Wherever a method is named below, the value is a machine-learned estimate of what it would give, not a calculation or measurement. Some random noise has been added.

Within estimated r2SCAN+rVV10, the relaxed work of separation (cost per unit area of detaching the film, with the impurity on the more favourable face) for the Ag(111)/orthorhombic perovskite-type LaInO3(010) boundary decorated with 4.9e14 atoms/cm² of C (remark: this method failed a lab check: a work of adhesion's change between two substrates) comes to 0.33 J/m².
Estimated r2SCAN+rVV10 puts the interfacial work of separation for ZrSiO4(100) (zircon structure) coated with Pt(001), with C at 8.2 atoms per nm² at the boundary (remark: this method failed a lab check: a work of adhesion's change between two substrates) at 1.09 J/m².
The estimated r2SCAN+rVV10 result for the relaxed work of separation (impurity left on the energetically preferred surface) of the NiAl(110)/ZrSi(111) (FeB structure) interface after the addition of Ti at an areal density of 12.0 nm^-2 (remark: this method has passed no lab check, and failed one on pairs that react) is 3.8 J/m².
Method: estimated r2SCAN+rVV10; property: interfacial work of separation; structure: the Ag(111)/sinoite-type Si2N2O(010) interface with H at an areal density of 12.8 nm^-2 (remark: this method failed its lab check); value: 0.39 J/m².
Within the estimated r2SCAN+rVV10 approximation, the work of separation (relaxed separated slabs minus the joined interface, per unit area, with the impurity on its preferred side) for Bi(0001)/W-ended tungsten carbide-type WC(0001) with N at an areal density of 6.8 nm^-2 between film and substrate (remark: this method has passed no lab check, and failed one on pairs that react) takes the value 0.9 J/m2.
Here the work of separation after relaxation for the Pt(001)/WO3(010) (monoclinic tungsten trioxide structure) junction incorporating 3.6 S atoms per square nanometre (remark: not checked against measurements) is given by estimated r2SCAN as 0.19 J/m².
In the case of La(111) deposited over S at 14.2 atoms per nm² on B-ended Ta2B(001) (CuAl2 structure) (remark: this method has passed no lab check, and failed one on pairs that react), the relaxed adhesion energy (work per area to split the interface, minimized over which surface keeps the impurity) from estimated r2SCAN+rVV10 is 0.6 J/m2.
For a film of Cu(001) on B-ended TiB2(0001) (aluminium diboride structure) with H at an areal density of 8.8 nm^-2 at the interface (remark: not checked against measurements), the relaxed separation work (lower of the values for leaving the impurity on the film or on the substrate) at the estimated r2SCAN level of theory is 1.65 J/m2.
With the estimated r2SCAN functional, the relaxed separation energy per unit area for the Mo(110)-on-ZrN(110) (rock salt structure) interface carrying 3.4e14 atoms/cm² of O (remark: not checked against measurements) works out to 2.0 J/m².
In the estimated r2SCAN+rVV10 description of a film of Au(111) on FeSi-type CoSi(110) with 2.5 atoms of N per square nanometre at the interface (remark: this method has passed no lab check, and failed one on pairs that react), the impurity-modified work of separation is 2.1 J/m2.
In the case of Ni(001) on MgTiO3(10-14) (ilmenite structure) with 12.0 N atoms per square nanometre where the two meet (remark: not checked against measurements), the relaxed work of separation (cost per unit area of detaching the film, with the impurity on the more favourable face) from estimated r2SCAN is 0.12 J/m2.
Estimated r2SCAN+rVV10 puts the film-substrate work of separation (including relaxation, with the impurity remaining on the surface where it is more stable) for the Ti(0001)/WC-ended W2C(110) (ζ-Fe2N structure) interface after the addition of O at a coverage of 0.82 ML (remark: this method has passed no lab check, and failed one on pairs that react) at 3.9 J/m2.
We consider an interface holding Mn at 2.0 atoms per nm² between In(101) and TiN(110) (rock salt structure) (remark: this method has passed no lab check, and failed one on pairs that react), for which the estimated r2SCAN+rVV10 work of separation is 2.1 J/m2.
For an interface holding 6.7e14 C atoms per square centimetre between Cr(110) and niobium monoxide-type NbO(110) (remark: not checked against measurements), the estimated r2SCAN relaxed interfacial work of separation is about 3.2 J/m2.
Within estimated r2SCAN+rVV10, the impurity-modified work of separation for the Cu(111)/corundum-type Al2O3(11-20) stack with S at 0.16 monolayer coverage between the layers (remark: this method failed a lab check: a work of adhesion's change between two substrates) comes to about 0.6 J/m2.
Question: For the interface between Cu(001) and Al2O3(11-20) (corundum structure) containing 4.2e14 atoms/cm² of F (remark: not checked against measurements), what is the relaxed separation energy per unit area in estimated r2SCAN? Answer: 1.6 J/m2.
Here the relaxed work of adhesion for TiAl-ended antiperovskite-type Ti3AlN(001) coated with Ta(110), with a sheet density of 8.9e14 F atoms per cm² at the boundary (remark: not checked against measurements) is given by estimated r2SCAN as 1.1 J/m2.
